crystal; symmetry; theory; bulk modulus B0 [GPa]
Ni₂RhSi₄; R3̄m; ML-r2SCAN; 183
B₂In₃N₉Y₄; Cm; ML-r2SCAN; 134